Estimated by a model fitted to DFT

estimated HSE06 run on monoclinic HfO2, nearest-neighbour pair of a single Si atom replacing O and the N interstitial finished: binding energy of the -5 complex = -0.71 eV